Calculated results with some random noise added

approximate HSE06 hybrid DFT predicts that the vacancy–phosphorus complex (VZr–PSi) in zircon (ZrSiO₄) (remark: P_Si–v_Zr can rearrange into a lower defect; the host may rearrange around v_Zr(0)) has a pairing energy (energy cost of separating the pair) for neutral pair from neutral constituents of 5.01 eV. approximate HSE06 hybrid DFT predicts that a silicon divacancy (VSi–VSi) in 4H-SiC (remark: v_Si–v_Si(-1) can rearrange into a lower defect; the host may rearrange around v_Si–v_Si(-1); v_Si can rearrange into a lower defect) has a pairing energy (energy cost of separating the pair) for V_Si (q = -1) + V_Si (q = 0) → (V_Si-V_Si) (q = -1) of -0.07 eV. approximate HSE06 hybrid DFT gives the yttrium–aluminum complex (YHf–AlHf) in ferroelectric orthorhombic HfO₂ (remark: the host may rearrange around Al_Hf–Y_Hf(+1)) a charge-state transition level (+1/0) referenced to the VBM of 0.13 eV. approximate r2SCAN meta-GGA predicts that Nᵢ migration in Rh (Fm3̄m) (fcc) has a migration energy (Em) for three-dimensional transport of 1.26 eV. approximate HSE06 hybrid DFT predicts that Hf on Y's site in cubic Y2O3 (Ia-3) has a charge-state transition level (+1/0) under the CBM of 0.56 eV. approximate HSE06 hybrid DFT predicts that Mg on Al's site next to Mg on Al's site in rhombohedral LaAlO3 (R-3c) (remark: the host may rearrange around Mg_Al–Mg_Al(+2)) has a pairing energy (energy cost of separating the pair) for Mg_Al (q = +1) + Mg_Al (q = +1) → (Mg_Al-Mg_Al) (q = +2) of 0.58 eV. approximate HSE06 hybrid DFT gives the boron–aluminum complex (BGe–AlGe) in α-Ge a pairing energy (energy cost of separating the pair) for neutral pair from neutral constituents of -0.26 eV. approximate HSE06 hybrid DFT predicts that Sr on La's site next to Zr on La's site in hexagonal La2O3 (P-3m1) (remark: the host may rearrange around Sr_La–Zr_La(+1)) has a charge-state transition level (+1/0) referenced to the VBM of 0.51 eV. approximate HSE06 hybrid DFT predicts that the tungsten–gallium complex (WHf–GaHf) in ZrHfO₄ (Pc) (ordered arrangement of the alloy atoms) (remark: a level of Ga_Hf–W_Hf may be missing) has a pairing energy (energy cost of separating the pair) for Ga_Hf (q = -1) + W_Hf (q = +2) → (Ga_Hf-W_Hf) (q = +1) of 1.01 eV. approximate r2SCAN meta-GGA predicts that Inᵢ migration in ZnS (F4̄3m) (zinc-blende, +3 charge state) (remark: In r2SCAN a form with the displaced host atom further from the guest, or the host further rearranged, lies up to 0.3 eV below the lowest compact form) has a migration energy (Em) for three-dimensional transport of 1.07 eV. approximate r2SCAN meta-GGA gives N migration by the interstitial mechanism in Al (Fm-3m) (fcc) a migration energy (Em) for three-dimensional transport of 1.48 eV. approximate HSE06 hybrid DFT gives the silicon–silicon complex (SiN–SiN) in beta-Si₃N₄ (remark: Si_N–Si_N(-4) may not be converged; some electrons of Si_N–Si_N(-4) may be the host's own) a pairing energy (energy cost of separating the pair) for Si_N (q = -1) + Si_N (q = -1) + 2 e⁻ → (Si_N-Si_N) (q = -4) of 0.87 eV.